At the ML-r2SCAN+rVV10 level, monoclinic Br2 Ce1 Cl4 Tl2 (C2/m, No. 12) shows a hole mass of 2.07 m_e.
At the ML-r2SCAN+rVV10 level, monoclinic Cl6 Gd1 Li2 Na1 (P21/c, No. 14) shows a hole mass of 4.8 m_e.
At the ML-r2SCAN level, cubic As4 Pt3 Zr3 (I-43d, No. 220) shows a hole mass of 1.69 m_e.
At the ML-r2SCAN+rVV10 level, orthorhombic As2 Na8 Te1 (Immm, No. 71) shows a hole mass of 0.97 m_e.
According to ML-r2SCAN+rVV10, monoclinic As2 I2 Se1 Sn1 (Pm, No. 6) has a hole mass of 0.60 m_e.
At the ML-r2SCAN+rVV10 level, RbCdBr3 (P63/mmc) shows a hole mass of 1.71 m_e.
At the ML-r2SCAN+rVV10 level, tetragonal copper tungsten sulfide (P-42m, No. 111) shows a hole mass of 1.21 m_e.
At the ML-r2SCAN+rVV10 level, cubic Cs3 Nb1 S4 (I-43m, No. 217) shows a hole mass of 2.95 m_e.
According to ML-r2SCAN+rVV10, rhombohedral Cs1 Gd1 S1 Se1 (R3m, No. 160) has a hole mass of 1.02 m_e.
At the ML-r2SCAN level, tetragonal I3 K4 Li2 O18 Rb9 (P43212, No. 96) shows a hole mass of 12.0 m_e.
According to ML-r2SCAN, triclinic Al2 Ba1 O6 Zr1 (P-1, No. 2) has a hole mass of 3.7 m_e.
At the ML-r2SCAN level, triclinic Cu2 Ge2 O13 Sn1 Ti3 (P-1, No. 2) shows a hole mass of 11.9 m_e.
According to ML-r2SCAN+rVV10, NH4(HF)3F (R3c) has a hole mass of 14.4 m_e.
According to ML-r2SCAN, Mg2InGaF8 (P2/m) has a hole mass of 2.06 m_e.
According to ML-r2SCAN+rVV10, cubic Br6 Rb1 Ta1 (F-43m, No. 216) has a hole mass of 1.67 m_e.
According to ML-r2SCAN+rVV10, monoclinic Se3 Si1 Y1 (P21/c, No. 14) has a hole mass of 1.21 m_e.
According to ML-r2SCAN, trigonal F4 K1 Li1 Mg11 O10 (P-3m1, No. 164) has a hole mass of 3.2 m_e.
At the ML-r2SCAN+rVV10 level, triclinic C9H24Br2N2Zn (P-1, No. 2) shows a hole mass of 9.1 m_e.
According to ML-r2SCAN+rVV10, cubic Ac1 Cl6 Fr2 Na1 (Fm-3m, No. 225) has a hole mass of 2.76 m_e.
At the ML-r2SCAN+rVV10 level, LiBaNpTe3 (Cmcm) shows a hole mass of 1.14 m_e.
At the ML-HSE06 with spin-orbit coupling where it matters, averaged at 300 K, over all directions level, B3As2P (Imm2) shows a mean hole mass in HSE06 of 0.306 mₑ.
According to ML-r2SCAN, orthorhombic O6 Sc2 Sn1 Ti1 (Ibca, No. 73) has a hole mass of 1.75 m_e.
According to ML-r2SCAN+U+rVV10, trigonal Cl6 Ir1 Ni1 Tl1 (P312, No. 149) has a hole mass of 2.58 m_e.
According to ML-r2SCAN, Li2Cd2(SO4)3 (Pbcn) has a hole mass of 6.0 m_e.
According to ML-r2SCAN, Sb2As2Te5S (R3m) has a hole mass of 0.254 m_e.
According to ML-r2SCAN, tetragonal Cu1 Na1 O4 S1 (I-4, No. 82) has a hole mass of 9.7 m_e.
At the ML-r2SCAN level, trigonal Ga2 In1 S6 Sc1 (P31, No. 144) shows a hole mass of 2.11 m_e.
At the ML-r2SCAN level, Li6HF5 (P42nm) shows a hole mass of 3.01 m_e.
According to ML-r2SCAN+rVV10, rhombohedral O6 Sb1 Sr2 Y1 (R-3, No. 148) has a hole mass of 2.65 m_e.
At the ML-r2SCAN+rVV10 level, Mg4ZnS5 (I4/m) shows a hole mass of 0.94 m_e.
At the ML-r2SCAN level, rhombohedral Al1 Cr3 Mn2 S8 (R-3m, No. 166) shows a hole mass of 2.42 m_e.
According to ML-r2SCAN, triclinic Mo2 S7 Sb1 Tl1 (P-1, No. 2) has a hole mass of 2.05 m_e.